La3Ga4P2 (lanthanum gallium phosphide) (No. 12) was studied in ML-r2SCAN meta-GGA, where its Poisson ratio equals 0.22. Within ML-r2SCAN meta-GGA, Nb3BAsAu (No. 141) is found to have an interband ε2 (0.75 eV) of 45.